Estimates for ideal, clean interfaces

| Compound | Method | Remark | Work of separation [J/m²] |
|---|---|---|---|
| Ti3AlN (100) grown on FeCo (110) | estimated r2SCAN+rVV10 | - | 3.98 |
| PtIn2 (110) grown on BaBiO3 (010) | estimated r2SCAN+rVV10 | this method failed a lab check: work of separation | 1.68 |
| ZrRh3 (100) grown on tetragonal GeO2 (100) | estimated r2SCAN+rVV10 | this method failed a lab check: work of separation | 2.39 |
| NaBiO3 (0001) grown on GaP (110) | estimated r2SCAN+rVV10 | - | 0.28 |
| FeRh (110) grown on Nb4N5 (100) | estimated r2SCAN+rVV10 | - | 2.49 |
| PrHg (111) grown on BaCl2 (001) | estimated r2SCAN+rVV10 | this method failed a lab check: work of separation | 0.72 |
| LaPb3 (110) grown on cubic HfO2 (110) | estimated r2SCAN+rVV10 | this method failed a lab check: work of separation | 1.51 |
| Sc2S3 (001) grown on NdAlO3 (10-14) | estimated r2SCAN+rVV10 | - | 1.07 |
| Pm-3m RuAl(111) on Pm-3n Nb3Au(111) | estimated r2SCAN+rVV10 | - | 6.37 |
| P63/mmc WS2(0001) on Fm-3m Li2O(111) | estimated r2SCAN+rVV10 | - | 0.38 |
| P63/mmc Ti3Al(10-10) on Pm-3m MgAg(110) | estimated r2SCAN+rVV10 | - | 2.7 |
| CoPt (101) grown on Na (110) | estimated r2SCAN+rVV10 | - | 1.75 |
| cubic La (100) grown on Si (100) | estimated r2SCAN+rVV10 | this method failed a lab check: work of separation | 3.82 |
| CoSi2 (111) grown on Nb (100) | estimated r2SCAN+rVV10 | - | 4.39 |
| Ti (10-10) grown on Ta5B6 (010) | estimated r2SCAN+rVV10 | - | 6.01 |
| WSi2 (101) grown on V2AlC (0001) | estimated r2SCAN+rVV10 | - | 4.6 |